These calculated values have been blurred a little, so none is exact.

Modelling Al in place of Ge or Si at the interface of Ge on Si(001) (1.69×10¹⁴ per cm²) with approximate HSE06 hybrid DFT, one finds that the E(impurity at interface) − E(impurity in bulk Ge) is 0.06 eV.
For thallium in copper at 650 K, we find the approximate r2SCAN meta-GGA lowest site segregation energy ΔE_seg to be -1.08 eV.
Estimated metastable (+/0) defect level above the top of the valence band for F on O's site next to interstitial H in cubic Y2O3 (Ia-3) (approximate HSE06 hybrid DFT): about 1.75 eV.
For As_Si at the a-Ti₀.₃₃Si₀.₆₇/Si contact (plane 2, site 1, 4 Si neighbours, sample 2), the approximate r2SCAN (Ansatz, unrelaxed) energy of segregation from the bulk is about -0.81 eV.
Entry for calcium in silver at 400 K: approximate r2SCAN meta-GGA lowest site segregation energy ΔE_seg = -0.5 eV.
Within approximate HSE06 hybrid DFT, the complex binding energy for neutral defects (> 0 is attractive) for a B atom occupying a Si lattice site adjacent to O on the N site in sinoite (disilicon dinitride oxide) comes to about 5.3 eV.
In the case of substitutional Ge on the Si site at the GaP/Si(001) interface (1.69×10¹⁴ cm⁻²), the E(impurity at interface) − E(impurity in bulk Si) from approximate r2SCAN meta-GGA is -0.1 eV.
If approximate HSE06 hybrid DFT is used for a Nb atom occupying a Hf lattice site adjacent to a Sr atom occupying a Hf lattice site in monoclinic hafnium(IV) oxide (remark: the host may rearrange around Sr_Hf(0)), the resulting complex binding energy for neutral defects (> 0 is attractive) is 2.54 eV.
The approximate HSE06 hybrid DFT prediction for the complex binding energy for neutral defects (> 0 is attractive) of substitutional S adjacent to an interstitial Ni atom in elemental silicon-I is 0.1 eV.
Our approximate PBE0 estimate of the complex binding energy for Be_B⁻ + V_B⁻ → (Be_B–V_B)²⁻ (> 0 is attractive) for a Be atom occupying a B lattice site adjacent to a B-site vacancy in zinc blende boron nitride (remark: Be_B–v_B can rearrange into a lower defect) is about -0.52 eV.
